| Crystal | Theory | Remark | E-modulus [GPa] |
|---|---|---|---|
| hafnium aluminum zirconium yttrium oxide glass (Hf0.4Al0.23Zr0.2Y0.17O1.8) | ML-r2SCAN+rVV10 | a learned potential made the glass | 141 |